Surrogate-model predictions

- wurtzite ZnO (P63mc), Si on O's site next to interstitial Li: surrogate DFT-HSE06 (remark: shallow levels aren't counted) (5+/3+) charge transition level above the VBM 0.12 eV
- cubic CaF$_2$ (No. 225), Be-Ga pair (Be$_\text{Ca}$–Ga$_\text{Ca}$): ML-DFT-HSE06 E$_{bind}$ for neutral pair from neutral constituents (positive if bound) 0.58 eV
- α-quartz SiO$_2$, Al-N pair (Al$_\text{Si}$–N$_\text{i}$): ML-predicted DFT-HSE06 (remark: shallow levels aren't counted) (0/-) charge transition level below the CBM 3.58 eV
- wurtzite AlN (P63mc), As on Al's site next to a vacancy of N: ML-DFT-HSE06 E$_{bind}$ for As$_\text{Al}$′′ + V$_\text{N}$′ ⇌ (As$_\text{Al}$–V$_\text{N}$)′′′ (positive if bound) 3.04 eV
- CuAu-I ordered In$_{0.5}$Ga$_{0.5}$As (No. 115), C-Na pair (C$_\text{As}$–Na$_\text{i}$), an ordered alloy: ML-estimated DFT-HSE06 E$_{bind}$ for neutral pair from neutral constituents (positive if bound) 0.92 eV
- 4H-SiC, Be-Zr pair (Be$_\text{Si}$–Zr$_\text{C}$): surrogate DFT-HSE06 (remark: shallow levels aren't counted) (+/0) charge transition level above the VBM 0.81 eV
- zincblende ZnSe (No. 216), Mg-vacancy pair (Mg$_\text{Zn}$–V$_\text{Se}$): estimated DFT-HSE06 E$_{bind}$ for Mg$_\text{Zn}^{×}$ + V$_\text{Se}^{••}$ ⇌ (Mg$_\text{Zn}$–V$_\text{Se}$)$^{••}$ (positive if bound) 0.09 eV
- c-Si, Cl-Ni pair (Cl$_\text{i}$–Ni$_\text{i}$): ML-DFT-HSE06 E$_{bind}$ for E$_F$ at the CBM (positive if bound) 0.32 eV